Surrogate-model predictions (not first-principles results)

| Formula | Space group | System | Functional | Remark | Result |
|---|---|---|---|---|---|
| monoclinic MgMn<sub>2</sub>(PO<sub>4</sub>)<sub>2</sub> | P2<sub>1</sub>/c | - | ML-r2SCAN+U+rVV10 | - | bulk modulus 86 GPa |
| (101)-oriented tetragonal SmRh<sub>2</sub>B<sub>2</sub>C surface | I4/mmm | - | ML-r²SCAN | - | WF 3.0 eV |
| orthorhombic Zn<sub>2</sub>InSbTe<sub>2</sub> | Imm2 | - | ML-r2SCAN+rVV10 | - | bulk modulus 48 GPa |
| tetragonal BaMgAu<sub>5</sub>Si<sub>2</sub> | P4/mmm | - | ML-r²SCAN | - | modulus of rigidity 29 GPa |
| interface between a-NdO<sub>1.09</sub>N<sub>0.27</sub> and 4H-SiC | - | - | ML-r2SCAN with hybrid band edges | a learned potential made the glass; this method failed a lab check; 4f levels left out | ΔE<sub>c</sub> (Nd<sub>1</sub>O<sub>1.09</sub>N<sub>0.27</sub> relative to 4H-SiC) -0.4 eV |
| orthorhombic TlTi<sub>2</sub>F<sub>7</sub> | Cmmm | - | ML-r2SCAN+U | without LO-TO splitting | maximum zone-center phonon frequency (no LO-TO splitting) 583 cm⁻¹ |
| monoclinic CaSi<sub>2</sub>ScSe<sub>4</sub> | P2/m | - | ML-r²SCAN | - | bulk modulus 59 GPa |
| CaV4O11 | P-1 | - | ML-PBEsol | without LO-TO splitting | maximum zone-center phonon frequency (no LO-TO splitting) 1034 cm⁻¹ |
| Pm-3m TmAu(110) on R-3m BaNiF6(11-20) | - | - | ML-r2SCAN+rVV10 with HSE06 band edges | this method failed a lab check; 4f levels left out | φ<sub>Bn</sub> 0.5 eV |
| K2ThTe3O12 | Pnma | - | ML-r²SCAN | without LO-TO splitting | maximum zone-center phonon frequency (no LO-TO splitting) 855 cm⁻¹ |
| tetragonal Sr<sub>6</sub>Mg<sub>3</sub>Zr<sub>2</sub>Sc<sub>9</sub>In<sub>4</sub> | P4/mmm | - | ML-HSE06 | - | predicted energy gap 0.0 eV |
| rhombohedral HgGa<sub>4</sub>P<sub>4</sub>Se | R3m | Li substituting for Hg | ML-HSE06 | further charges may be stable | ε(−/0) − E<sub>v</sub> 0.0 eV |